crystal  functional  remark  Young's modulus E [GPa]
a-C₄₈Si₄₄N₈ (mass density 2.153 g cm⁻³)  ML-r²SCAN+rVV10  a learned potential made the glass  159
amorphous Ta46K23Al16N15 oxide  ML-r²SCAN+rVV10  a learned potential made the glass  61
amorphous 69SiO₂-17B₂O₃-14MgO (mol%)  ML-r²SCAN+rVV10  a learned potential made the glass  55
amorphous Sc58Al42 oxynitride with 5% N  ML-r²SCAN+rVV10  a learned potential made the glass  142
amorphous 74SnO₂-13MgO-13ZnO (mol%)  ML-r²SCAN+rVV10  a learned potential made the glass  126
amorphous 58SiO₂-42TeO₂ (mol%)  ML-r²SCAN+rVV10  a learned potential made the glass  54
a-Sb₃₉Si₇Se₅₄  ML-r²SCAN+rVV10  a learned potential made the glass  18.5
amorphous Hf62Zr30Si8 oxide  ML-r²SCAN+rVV10  a learned potential made the glass  140
amorphous 36TiO₂-35SiO₂-29ZrO₂ (mol%)  ML-r²SCAN+rVV10  a learned potential made the glass  96
a-Ge₄₀Te₃₃S₂₇  ML-r²SCAN+rVV10  a learned potential made the glass  24.4
amorphous As62Ba38 oxide  ML-r²SCAN+rVV10  a learned potential made the glass  39.4
a-Si₁₃Te₇₄Se₁₃  ML-r²SCAN+rVV10  a learned potential made the glass  17.1
a-Y₅₅Si₁₆N₂₉ (mass density 2.033 g cm⁻³)  ML-r²SCAN+rVV10  a learned potential made the glass  83
amorphous 57.5La₂O₃-42.5SrO (mol%)  ML-r²SCAN+rVV10  a learned potential made the glass  65
amorphous Ga22Nb27Se51  ML-r²SCAN+rVV10  a learned potential made the glass  50.5
amorphous 75BaO-21.2Sc₂O₃-3.8Nb₂O₅ (mol%)  ML-r²SCAN+rVV10  a learned potential made the glass  54
amorphous 57.5B₂O₃-42.5SiO₂ (mol%)  ML-r²SCAN+rVV10  a learned potential made the glass  31.9
amorphous In86Si14 oxide  ML-r²SCAN+rVV10  a learned potential made the glass  102
amorphous Zr52Y36La12 oxide  ML-r²SCAN+rVV10  a learned potential made the glass  122
amorphous Mg51Hf49 oxynitride with 62% N  ML-r²SCAN+rVV10  a learned potential made the glass  144
amorphous Sn12Pb67Se21  ML-r²SCAN+rVV10  a learned potential made the glass  27.9
amorphous Fe46Zr35Co12Si7  ML-r²SCAN  a learned potential made the glass; the modulus is about 15% above a fully relaxed glass's  109
amorphous Zr49Ni51  ML-r²SCAN  a learned potential made the glass; the modulus is about 15% above a fully relaxed glass's  84
amorphous 62SiO₂-29.3ZnO-8.7B₂O₃ (mol%)  ML-r²SCAN+rVV10  a learned potential made the glass  56